Estimated by a model fitted to DFT

[ML-estimated r2SCAN+rVV10] In (001) grown on ThNi2 (10-10): work of separation = 3.14 J/m²
[ML-estimated r2SCAN+rVV10] Nb (110)/NaTaO3 (001) stack (remark: this method failed a lab check: a work of adhesion's change between two substrates): work of separation = 1.9 J/m²
[ML-estimated r2SCAN+rVV10] Ta4N5 (100) grown on PtSb (10-10): work of separation = 1.43 J/m²
[ML-estimated r2SCAN+rVV10] P2/c YTaO4(001) on Fd-3m Ge(110): work of separation = 0.82 J/m²
[ML-estimated r2SCAN+rVV10] Nb3Se4 (10-10) grown on AcH2 (110): work of separation = 1.25 J/m²
[ML-estimated r2SCAN+rVV10] Y2BiO2 (101) grown on Te2SO7 (110) (remark: this method failed a lab check: work of separation): work of separation = 1.08 J/m²
[ML-estimated r2SCAN+rVV10] Ca2Sn (100) grown on hexagonal BN (0001): work of separation = 0.36 J/m²
[ML-estimated r2SCAN+rVV10] Pb(001) on SiC(110) (zinc blende structure) (remark: this method failed its lab check): work of separation = 1.38 J/m²
[ML-estimated r2SCAN+rVV10] P-62m TaN(10-10) on Fm-3m Co2FeAl(111): work of separation = 3.95 J/m²
[ML-estimated r2SCAN+rVV10] I4/mmm Y2BiO2(001) on P-31m SrSb2O6(10-12) (remark: this method failed a lab check: work of separation): work of separation = 3.44 J/m²
[ML-estimated r2SCAN+rVV10] TiSi (110) grown on FeF2 (110) (remark: this method failed a lab check: work of separation): work of separation = 1.37 J/m²
[ML-estimated r2SCAN+rVV10] Ru (0001) grown on Ag2BaSnS4 (100) (remark: this method failed a lab check: work of separation): work of separation = 2.3 J/m²